ML-r2SCAN+rVV10 with HSE06 band edges gives P63/mmc WSe2(0001) on P63mc GaN(10-10) a valence band offset E_v(WSe2) − E_v(GaN) of 1.17 eV.
ML-r2SCAN+rVV10 with HSE06 band edges gives tetragonal BaTiO3 (100) on a tetragonal GeO2 (101) substrate a valence band offset E_v(BaTiO3) − E_v(GeO2) of 0.39 eV.
ML-r2SCAN+rVV10 with HSE06 band edges gives Cmcm CaPtO3(110) on F-43m HoNiSb(110) (remark: 4f levels left out) a valence band offset E_v(CaPtO3) − E_v(HoNiSb) of -1.01 eV.
ML-r2SCAN+rVV10 with HSE06 band edges predicts that SrBi2O4 (100) on a GaP (100) substrate has a valence band offset E_v(SrBi2O4) − E_v(GaP) of -2.02 eV.
ML-r2SCAN+rVV10 with HSE06 band edges gives PtAs2 (100) on a MgAs4 (101) substrate a valence band offset E_v(PtAs2) − E_v(MgAs4) of 0.11 eV.
ML-r2SCAN+rVV10 with HSE06 band edges gives WO3 (001) on a MoSe2 (0001) substrate a valence band offset E_v(WO3) − E_v(MoSe2) of -2.17 eV.
ML-r2SCAN+rVV10 with HSE06 band edges predicts that InF3 (10-14) on a CaO2 (001) substrate has a valence band offset E_v(InF3) − E_v(CaO2) of -3.54 eV.
ML-r2SCAN+rVV10 with HSE06 band edges gives P63/mmc BN(0001) on Fm-3m SnTe(100) a valence band offset E_v(BN) − E_v(SnTe) of -2.70 eV.
ML-r2SCAN+rVV10 with HSE06 band edges gives GeSe (100) on a CoF2 (101) substrate a valence band offset E_v(GeSe) − E_v(CoF2) of 2.21 eV.
ML-r2SCAN+rVV10 with HSE06 band edges predicts that I41/a BaWO4(001) on P61 In2Se3(10-10) has a valence band offset E_v(BaWO4) − E_v(In2Se3) of -2.55 eV.
ML-r2SCAN+rVV10 with HSE06 band edges predicts that Cs2ZrCl6 (110) on a Sr2In2O5 (100) substrate has a valence band offset E_v(Cs2ZrCl6) − E_v(Sr2In2O5) of -2.57 eV.
ML-r2SCAN+rVV10 with HSE06 band edges predicts that CaHCl (001) on a monoclinic BiVO4 (110) substrate has a valence band offset E_v(CaHCl) − E_v(BiVO4) of -0.41 eV.
ML-r2SCAN+rVV10 with HSE06 band edges gives RbLaO2 (10-14) on a CaZn2P2 (0001) substrate a valence band offset E_v(RbLaO2) − E_v(CaZn2P2) of -2.43 eV.
ML-r2SCAN+rVV10 with HSE06 band edges predicts that BaTiF6 (11-20) on an As2SO6 (001) substrate has a valence band offset E_v(BaTiF6) − E_v(As2SO6) of -2.69 eV.
ML-r2SCAN+rVV10 with HSE06 band edges predicts that Sr3SiO5 (110) on a MoN2 (0001) (R3m) substrate has a valence band offset E_v(Sr3SiO5) − E_v(MoN2) of -0.96 eV.
ML-r2SCAN+rVV10 with HSE06 band edges predicts that Dy2O2Te (103) on a Ca3WO6 (001) substrate (remark: 4f levels left out) has a valence band offset E_v(Dy2O2Te) − E_v(Ca3WO6) of 3.22 eV.
ML-r2SCAN+rVV10 with HSE06 band edges predicts that R-3c Ga2O3(0001) on C2/c Y2SiO5(11-1) has a valence band offset E_v(Ga2O3) − E_v(Y2SiO5) of -0.05 eV.
ML-r2SCAN+rVV10 with HSE06 band edges gives Ba2CaWO6 (112) on a BaHBr (001) substrate a valence band offset E_v(Ba2CaWO6) − E_v(BaHBr) of -1.35 eV.
ML-r2SCAN+rVV10 with HSE06 band edges gives Fm-3m NaBr(110) on C2/m Ga2O3(100) a valence band offset E_v(NaBr) − E_v(Ga2O3) of 0.98 eV.
ML-r2SCAN+rVV10 with HSE06 band edges gives Bi2In4S9 (001) on a hexagonal MoTe2 (0001) substrate a valence band offset E_v(Bi2In4S9) − E_v(MoTe2) of -0.81 eV.
ML-r2SCAN+rVV10 with HSE06 band edges predicts that Cu2CdSiS4 (110) on a V2O5 (001) substrate has a valence band offset E_v(Cu2CdSiS4) − E_v(V2O5) of 1.91 eV.
ML-r2SCAN+rVV10 with HSE06 band edges gives Fm-3m K2S(110) on P63mc CdS(10-10) a valence band offset E_v(K2S) − E_v(CdS) of 0.12 eV.
ML-r2SCAN+rVV10 with HSE06 band edges gives Fdd2 Au2O3(110) on C2/m MgV2O6(001) a valence band offset E_v(Au2O3) − E_v(MgV2O6) of 0.90 eV.
ML-r2SCAN+rVV10 with HSE06 band edges predicts that MoSe2 (0001) on a BaTi2O5 (10-1) substrate has a valence band offset E_v(MoSe2) − E_v(BaTi2O5) of 1.74 eV.